Compound, Method, Energy per unit area to separate the interface into unrelaxed slabs [J/m^2]
Sn(101)/MoSi₂N₄ monolayer, ML-r²SCAN+rVV10, 0.29